## monoclinic K2Cd2PoO6 [C2/m]
ML-r²SCAN results
enthalpy of formation: -1.29 eV per atom

## triclinic La3Hf2Zr3Sb4C4 [P-1]
ML-r²SCAN results
modulus of rigidity: 55 GPa

## rhombohedral Cs2YScSe4 [R-3m]
ML-r²SCAN+rVV10 results
enthalpy of formation: -1.96 eV per atom

## FeMnPdO4 [Imma]
ML-r²SCAN+U results
conduction-band effective mass: 1.04 m₀

## cubic Ba3GeO(210) [Pm-3m]
ML-r²SCAN+rVV10 results
specific surface energy: 0.74 J/m²

## tetragonal BaTiO3(110)/rhombohedral KTbS2(10-14)
ML-r²SCAN+rVV10 with HSE06 band edges results
remark: 4f levels left out
VBM of BaTiO3 relative to KTbS2: -2.11 eV

## triclinic Na4Eu3InO8 [P1]
ML-r²SCAN+U results
estimated bandgap: 0.57 eV

## rhombohedral Tl3Sb3O11 [R-3]
ML-r²SCAN results
bulk modulus B: 134 GPa

## CaBePF [R-3m]
ML-r²SCAN results
conduction-band effective mass: 0.51 m₀

## monoclinic AlZn2Cu5Pd8Au6 [C2/m]
ML-r²SCAN results
modulus of rigidity: 45.2 GPa

## hexagonal Ca2La3NiRuAu2 [P63/mmc]
ML-r²SCAN results
modulus of rigidity: 17.9 GPa

## amorphous Hf-Sc-O-N (cation ratio Hf:Sc = 80:20, N/(N+O) = 0.5)
ML-r²SCAN with HSE06's shift results
remark: a learned potential made the glass; this method failed a lab check
estimated band gap energy by the Tauc method: 3.21 eV

## amorphous ZnGeInOx (Zn:Ge:In = 63:27:10)
ML-r²SCAN+rVV10 results
remark: a learned potential made the glass
gravimetric density: 5.36 g/cm3

## monoclinic TlMgVO5 [C2/c]
ML-HSE results
estimated bandgap: 3.24 eV

## orthorhombic Zr4CN [Imma]
ML-r²SCAN results
αV/3 at 300 K: 5.6 ppm/K

## interface of GaAs1−xSbx (x = 0.75) with InAs, (001) orientation, at the in-plane lattice constant of In0.875Al0.125As
ML-HSE06+SOC results
remark: this method failed a lab check
VBM of GaAs0.25Sb0.75 relative to InAs: 0.48 eV

## AgInWO5 [P21]
ML-r²SCAN results
hole effective mass: 5.5 m₀

## LaY2Si [P4/mmm], (102) surface
an ML model of the study of adsorption in HSE06 (starting from r²SCAN's structures) results
N adsorption energy (HSE06): -2.88 eV

## tetragonal YTlWO6 [P42nm]
ML-r²SCAN results
high-frequency dielectric constant: 5.33

## amorphous Ti0.9Ba0.1O1.16N0.5 on GaN
ML-r²SCAN with hybrid band edges results
remark: a learned potential made the glass; this method failed a lab check
CBO (Ti0.9Ba0.1O1.16N0.5 minus GaN): 0.33 eV

## monoclinic Rb3LaAc2O6 [C2/m]
ML-HSE results
estimated bandgap: 4.42 eV

## orthorhombic CaSrO2 [Pmmn]
ML-r²SCAN results
remark: without LO-TO splitting
highest-frequency Γ mode without LO–TO splitting: 444 cm⁻¹

## tetragonal Pu3ZrTiNb3O12 [I4/mmm]
ML-r²SCAN+U and HSE06 results
static dielectric constant κ: 25.1

## orthorhombic Rb2BaZn2S4 [Cmmm]
ML-r²SCAN+rVV10 results
estimated bandgap: 2.51 eV